Learned estimates of DFT results for known or invented materials (not calculations).

With ML-HSE06 with spin–orbit coupling, we obtain for In0.9375Ga0.0625As/Hg0.125Cd0.8125Mg0.0625S0.4375Se0.5625 on InP(001) (remark: this method failed a lab check) a barrier height for holes going from In₀.₉₃₇₅Ga₀.₀₆₂₅As to Hg₀.₁₂₅Cd₀.₈₁₂₅Mg₀.₀₆₂₅S₀.₄₃₇₅Se₀.₅₆₂₅ of 1.00 eV. With ML-r²SCAN+rVV10 with HSE06 band edges, we obtain for monolayer SnS on Ru(10-10) (remark: this method failed a lab check) a barrier height ΦBn of 0.50 eV. With ML-r2SCAN meta-GGA, we obtain for TmCo6Ge6 (space group P6/mmm) a bare plasma frequency ωpl of 2.69 eV. Calculations on CaMg3Zn4 (space group Pmma) with ML-r2SCAN meta-GGA yield an estimated VBM–CBM gap of 0.00 eV. Calculations on a dilute Sb solute in fcc Ru with ML-r2SCAN meta-GGA yield a heat of solution ΔH_sol from the pure element of 0.65 eV. With ML-r²SCAN+rVV10 with HSE06 band edges, we obtain for the HfSe₃(001)/PbS(110) interface a barrier height for holes going from HfSe₃ to PbS of -0.81 eV. With ML-r²SCAN+rVV10, we obtain for bcc W(110) on a cubic C(111) substrate, lattice match 2 (remark: this method failed a lab check) a work of separation per unit area of 6.65 J m-2. Calculations on AgCuOs₅V₃ (space group I2₁2₁2₁) with ML-r2SCAN meta-GGA yield a bulk modulus K of 278 GPa. Calculations on TaYO4 (space group P21/c) with ML-HSE06 hybrid DFT yield an ε∞ of 4.32. With ML-r2SCAN meta-GGA, we obtain for Ti3AlC2 on AlN(10-10) a γ_int of 0.34 J m-2. Calculations on Co and Ni on each other's sites in B₂CoNi (space group P4/mmm) (charge: 0) with ML-r2SCAN meta-GGA yield an energy required to interchange two atoms on nearby lattice sites of 0.07 eV. With ML-r2SCAN meta-GGA, we obtain for CdSb₂ (space group Pna2₁) a CBM effective mass of 0.222 m_0. Calculations on the junction between Al₀.₇₅Ga₀.₂₅As₀.₁₈₇₅P₀.₆₂₅Sb₀.₁₈₇₅ and In₀.₃₁₂₅Ga₀.₆₈₇₅As₀.₃₁₂₅P₀.₆₈₇₅, pseudomorphic on Ge(110) with ML-HSE06 with spin–orbit coupling (remark: this method failed a lab check) yield a barrier height for electrons going from Al₀.₇₅Ga₀.₂₅As₀.₁₈₇₅P₀.₆₂₅Sb₀.₁₈₇₅ to In₀.₃₁₂₅Ga₀.₆₈₇₅As₀.₃₁₂₅P₀.₆₈₇₅ of 0.03 eV. With ML-r²SCAN+rVV10 with HSE06 band edges, we obtain for the NbRuSb(100)/monoclinic Ga₂O₃(100) interface, lattice match 2 a barrier height for holes going from NbRuSb to Ga₂O₃ of 3.33 eV. With ML-r2SCAN meta-GGA, we obtain for CNiTa₂ (space group P6₃/mmc) a heat of formation of -0.39 eV per atom. With ML-r2SCAN meta-GGA, we obtain for C and Nb on each other's sites in CGe₃Nb₃V₂ (space group P6₃/mcm) (charge: 0) an energy required to interchange two atoms on nearby lattice sites of 7.30 eV. Calculations on Rh₁₄TaW (space group P4₂/mcm) with ML-r2SCAN meta-GGA yield a heat of formation of -0.21 eV per atom. Calculations on the ZrB₂(101̄1)/SrIn₂P₂(0001) interface with ML-r²SCAN+rVV10 with HSE06 band edges (remark: this method failed a lab check) yield a barrier height ΦBn of 0.93 eV. With ML-r²SCAN+rVV10 with HSE06 band edges, we obtain for P63/mmc AuSn(0001) on Fddd RuAl2(001) (remark: this method failed a lab check) a barrier height ΦBn of 0.80 eV. With ML-r2SCAN meta-GGA, we obtain for Al₂Mo₅ (space group P2/m) an estimated VBM–CBM gap of 0.00 eV. Calculations on PbWO₄(001) with a Cu(111) overlayer with ML-r²SCAN+rVV10 (remark: this method failed a lab check) yield an interface separation energy of 0.65 J m-2. With ML-r2SCAN meta-GGA, we obtain for Ge₄La₂MgPd₆Ti₅ (space group P4̄m2) a bulk modulus K of 119 GPa. With ML-r²SCAN+rVV10, we obtain for Ag₄BaCa₃La₄O₁₂ (space group P1̄) (at T = 300 K) a lattice thermal conductivity κ_pure of isotopically pure material of 2.13 W/(m·K). With ML-r2SCAN meta-GGA, we obtain for Ta18NbAl3Cr2 (space group I-4) a bare plasma frequency ωpl of 2.17 eV.